Machine-learning estimates, not calculations

1. monoclinic HfO₂ (P2₁/c, monoclinic), defect pair of a carbon substitutional on hafnium and a sodium substitutional on hafnium (C_{Hf}–Na_{Hf}): ML-estimated HSE06 pairing energy for E_F = E_v + E_g/2 (isolated defects minus complex) 1.16 eV
2. cassiterite (SnO₂), defect pair of a lithium interstitial defect and a vanadium interstitial defect: surrogate HSE06 pairing energy for n-type limit, E_F = E_c (isolated defects minus complex) 0.43 eV
3. molybdenite (MoS₂) (P6₃/mmc, hexagonal), defect pair of a manganese substitutional on molybdenum and a strontium substitutional on molybdenum (Mn_{Mo}–Sr_{Mo}): surrogate HSE06 pairing energy for n-type limit, E_F = E_c (isolated defects minus complex) -0.35 eV
4. sapphire (Al₂O₃), defect pair of an arsenic substitutional on oxygen and a copper interstitial defect (As_{O}–Cuᵢ): estimated HSE06 pairing energy for As_{O}³⁺ + Cuᵢ³⁺ ⇌ (As_{O}–Cuᵢ)⁶⁺ (isolated defects minus complex) -1.98 eV